Task: estimate the ML-r²SCAN+rVV10 result for fcc Co(110)/trigonal SiO2(10-10) (remark: this method failed a lab check).
Answer: work of separation 2.54 J/m²

Q: What does ML-r²SCAN+rVV10 give for amorphous 66.3SnO2–10.8Ga2O3–9.6In2O3–13.3HfO2 (mol%) (remark: a learned potential made the glass)?
A: The density is 6.79 g/cm³.